Values estimated by a neural network for real and hypothetical materials (not simulated directly):

Formula  Symmetry  Method  Remark  Result
TiSc<sub>2</sub>  C2/m, #12  ML-r2SCAN meta-GGA  -  450 nm reflectance 55.6 %
Ti5Mn2Ga3Rh10  I4cm  ML-r2SCAN meta-GGA  -  N(E<sub>F</sub>) 0.322 per eV per atom
Sr2TmCu4O8  P21/m  ML-r2SCAN meta-GGA  4f moments left out  volume scaling exponent of the magnetic moment 0.35
NaFeSe<sub>2</sub>O<sub>8</sub>  C2/m, #12  ML-HSE06 hybrid DFT  -  optical index n 1.76